formula; space group; functional; resistivity times mean free path along worst axis [×10⁻¹⁶ Ω m²]
Ca₃Ga₉Ge₂; Immm; ML-r²SCAN; 21
Y₂Sc₄Al₄Si₇Pt₇; P3m1; ML-r²SCAN; 72
Nb₁₅SnC₈; Cm; ML-r²SCAN; 42
YSc5Ir6; Cmmm; ML-r²SCAN; 26
AlSi₂GeTe₂Pd₁₂; R-3; ML-r²SCAN; 44
Cr₃O₂; I4/mmm; ML-r²SCAN; 100
Al₉Si₄Ni₁₈Ru₃; P2₁/m; ML-r²SCAN; 40
ZrSiZn₂; P4/mmm; ML-r²SCAN; 14
CuMgAl₂; Cmmm; ML-r²SCAN; 12
In₈Si₅Sn₅; I4mm; ML-r²SCAN; 35
La₈ZnZr₂; C2/m; ML-r²SCAN; 27
Ca2Ir2Sn3; C2/m; ML-r²SCAN; 29
RhGeTe; Pca2₁; ML-r²SCAN; 40
Cu₄SnBi₈Ru₅Au₁₀; Pmmm; ML-r²SCAN; 32
Fe₃Co₃Ge₂; Pmmm; ML-r²SCAN; 21
CaMnCoGe₂; P-6; ML-r²SCAN; 44
Sr₁₄YPt; Amm2; ML-r²SCAN; 69
Mn4Al16Ga3Cu; Pmma; ML-r²SCAN; 50
TaPd₆Zn; P4/mmm; ML-r²SCAN; 27
La₅SnAs₄; I4/m; ML-r²SCAN+rVV10; 45
Y₄CuGe₈; Pmm2; ML-r²SCAN; 77
Ni7RhGe8; P-1; ML-r²SCAN; 24
Y₄AsTe₅; C2/m; ML-r²SCAN+rVV10; 140
Y₁₀Ta₄Nb₆Al₅; Cmc2₁; ML-r²SCAN; 50